Estimates, from a fitted model

The ML-estimated dielectric constant exhibited by CsPO₃ is 7.4.
The ML-estimated highest phonon frequency exhibited by EuTl₃Ir₃Br₉Cl₆ is 370 cm⁻¹.
The ML-estimated volume per atom exhibited by FeGeP₃O₁₁ is 12.07 Å³.
The ML-estimated band gap exhibited by Ag₃Sb₀.₉₅As₀.₀₅S₄ is 1.54 eV.
The ML-estimated elastic constant C12 exhibited by YAgS₂ is 67 gigapascals.
The ML-estimated unit-cell parameter a exhibited by Tb₂Fe₃S₇ (#194) is 6.85 Å.
The ML-estimated unit-cell parameter a exhibited by Nb₂Ga₄B (#139) is 6.88 Å.
The ML-estimated dielectric constant ε_∞ exhibited by CuMoS₂ is 13.